Neural-network predictions for materials that may not exist (not simulated directly)

formula; space group; functional; result
RbKPtSe2; #44; ML-r2SCAN; r2SCAN-calculated ε_inf 5.56
Ba4CaO5; #87; ML-PBE0; high-frequency dielectric constant 3.64
Cs2CePuS5; C2; ML-HSE06, on the structure from r2SCAN+rVV10; electronic contribution to the relative permittivity at the HSE06 level 5.48
BaLaAgTeS2; #63; ML-HSE06; high-frequency dielectric constant 5.84
BaAl9Bi2Sb7Te; #160; ML-r2SCAN; r2SCAN-calculated ε_inf 10.5
CsCdPdF6; #74; ML-r2SCAN; r2SCAN-calculated ε_inf 3.03
InGeS3; #12; ML-r2SCAN; r2SCAN-calculated ε_inf 6.94
ZrSi2O6; #15; ML-r2SCAN; high-frequency dielectric constant 2.97
CsK2Fe3S6O24; #65; ML-r2SCAN; high-frequency dielectric constant 2.89
Co(H3VO4)2(H2VO4)2; #2; ML-HSE06; high-frequency dielectric constant 3.40
Cs8SmBi3F20; #62; ML-r2SCAN; high-frequency dielectric constant 2.37
Hf2CO2; #194; ML-HSE06; high-frequency dielectric constant 7.53
DyCu3Fe4O12; #204; ML-HSE06; high-frequency dielectric constant 8.1
ZrVBiO6; Pbcn; ML-HSE06; high-frequency dielectric constant 4.90
Ca2TmSbS6; #225; ML-HSE06; high-frequency dielectric constant 6.48
clinopyroxene CaMnSi2O6; -; ML-HSE06, on the structure from r2SCAN+U; high-frequency dielectric constant 2.92
SrCeCu2O4; #12; ML-HSE06; high-frequency dielectric constant 4.36
Zn2I5Cl; #15; ML-r2SCAN and r2SCAN+rVV10; high-frequency dielectric constant 4.21
K4RbNaMo2Cl12; #225; ML-HSE06; high-frequency dielectric constant 2.72
Ti10CrBi3O26; R-3; ML-HSE06; high-frequency dielectric constant 5.80
ZnIn6Se4S4; #215; ML-r2SCAN; r2SCAN-calculated ε_inf 6.97
MnO2 (manganese dioxide); #2; ML-HSE06; high-frequency dielectric constant 6.76
Mo2SeS3; #11; ML-HSE06; high-frequency dielectric constant 11.5
AgYO2; #166; ML-r2SCAN; high-frequency dielectric constant 4.52
In4CaSe7; Pmn21; ML-r2SCAN; high-frequency dielectric constant 5.65
LiGaSn2Te6; #9; ML-HSEsol; high-frequency dielectric constant 8.3
La3VSe6; #36; ML-HSE06; high-frequency dielectric constant 6.57
TaZn4In2PN8; Pmn21; ML-HSE06; high-frequency dielectric constant 5.68
Ag2BiGaS4; #31; ML-r2SCAN; high-frequency dielectric constant 7.52
AgRhSe2; #160; ML-r2SCAN+rVV10 and HSE06; high-frequency dielectric constant 13.9
Ba2BeB6O12; R-3c; ML-HSE06; high-frequency dielectric constant 2.57
SrCd3(CO3)4; #155; ML-r2SCAN; high-frequency dielectric constant 2.97